Pt(111) on top of YOF(0001) was studied in ML-r²SCAN+rVV10 with HSE06 band edges, where its electron Schottky barrier equals 4.34 eV.
Within ML-r²SCAN+rVV10 with HSE06 band edges, Ni(001) on top of Li3PO4(110) is found to have an electron Schottky barrier of 4.45 eV.
Within ML-r²SCAN+rVV10 with HSE06 band edges, Ni(111) on top of corundum-type In2O3(01−12) is found to have an electron Schottky barrier of -0.10 eV.
Mg(0001) on Li-ended LiAlO2(101) (γ-LiAlO2 structure) was studied in ML-r²SCAN+rVV10 with HSE06 band edges, where its electron Schottky barrier equals 1.74 eV.